Estimates for ideal, clean interfaces

With surrogate r²SCAN+rVV10, we obtain for P42/mnm SnO2(100) on Fm-3m Na2Se(111) a work of separation of 0.62 J/m².
Calculations on the Sr-terminated SrZrO₃(101) (orthorhombic perovskite structure)/Co(0001) interface with surrogate r²SCAN+rVV10 (remark: this method failed a lab check: a work of adhesion's change between two substrates) yield a work of separation of 1.38 J/m².
With surrogate r²SCAN+rVV10, we obtain for tetragonal Hf₃Ge₂(100)/cubic Ta₃Al₂C(100) a work of separation of 4.9 J/m².
Calculations on TaN(101̄0) (P6̄m2)/orthorhombic Ag₃Sn(001) with surrogate r²SCAN+rVV10 yield a work of separation of 1.1 J/m².
Calculations on B2 ThTe(110)/hexagonal Zr₅Si₃(101̄0) with surrogate r²SCAN+rVV10 yield a work of separation of 2.63 J/m².
With surrogate r²SCAN+rVV10, we obtain for P4/mmm MnPd(101) on Pmmn Ag3Sn(100) a work of separation of 2.35 J/m².
Calculations on hexagonal TiB₂(0001)/tetragonal ZrAl₃(101) with surrogate r²SCAN+rVV10 yield a work of separation of 4.59 J/m².
With surrogate r²SCAN+rVV10, we obtain for H-phase Ti₂AlN(0001)/hexagonal SrPd₅(0001) a work of separation of 5.3 J/m².
Calculations on Ag(001) on Ta2Si(101) (CuAl2 structure) with surrogate r²SCAN+rVV10 (remark: this method has passed no lab check, and failed one on pairs that react) yield a work of separation of 2.49 J/m².
Calculations on wurtzite-derived Mg₂PN₃(100)/trigonal Mg₃Sb₂(101̄1) with surrogate r²SCAN+rVV10 yield a work of separation of 0.98 J/m².
Calculations on I4/mmm Hf3Te2(001) on Fm-3m Ar(111) with surrogate r²SCAN+rVV10 (remark: this method failed a lab check: work of separation) yield a work of separation of 0.15 J/m².
Calculations on orthorhombic BaZnOS(011)/tetragonal Tb₂O₂Te(102) with surrogate r²SCAN+rVV10 yield a work of separation of 1.2 J/m².
With surrogate r²SCAN+rVV10, we obtain for CdI2-type PdTe₂(0001)/tetragonal Hf₂Ge(211) a work of separation of 1.96 J/m².
Calculations on cubic Rb₂O(100)/cubic Li₂AgSb(110) with surrogate r²SCAN+rVV10 yield a work of separation of 0.31 J/m².
With surrogate r²SCAN+rVV10, we obtain for hexagonal Ti₂InN(0001)/cubic PdCu₃(100) a work of separation of 4.76 J/m².
With surrogate r²SCAN+rVV10, we obtain for cubic PdCu₃(111)/γ-Ni(110) a work of separation of 3.47 J/m².
Calculations on tetragonal CuAu(101)/tetragonal Cu₂CdSnS₄(001) with surrogate r²SCAN+rVV10 (remark: this method failed a lab check: work of separation) yield a work of separation of 0.95 J/m².
Calculations on tetragonal V₈N(100)/hexagonal MoTe₂(0001) with surrogate r²SCAN+rVV10 (remark: this method failed a lab check: work of separation) yield a work of separation of 1.86 J/m².
Calculations on hexagonal Nb₂AlC(0001)/hexagonal Be(101̄1) with surrogate r²SCAN+rVV10 yield a work of separation of 4.57 J/m².
With surrogate r²SCAN+rVV10, we obtain for hexagonal MoC(101̄0)/orthorhombic MoO₃(100) (remark: this method failed a lab check: work of separation) a work of separation of 0.67 J/m².
With surrogate r²SCAN+rVV10, we obtain for Be(0001) on Ti-ended Ti2GaC(0001) (211 MAX structure) (remark: this method has passed no lab check, and failed one on pairs that react) a work of separation of 4.38 J/m².
Calculations on normal spinel MgIn₂S₄(100)/spinel MgSc₂S₄(100) with surrogate r²SCAN+rVV10 yield a work of separation of 1.85 J/m².
With surrogate r²SCAN+rVV10, we obtain for the VSi-terminated V₃Si(001) (A15 structure)/Tl(0001) interface (remark: this method has passed no lab check, and failed one on pairs that react) a work of separation of 1.89 J/m².
Calculations on bcc Cr(100)/trigonal BaZnO₂(101̄0) with surrogate r²SCAN+rVV10 (remark: this method failed a lab check: work of separation) yield a work of separation of 2.28 J/m².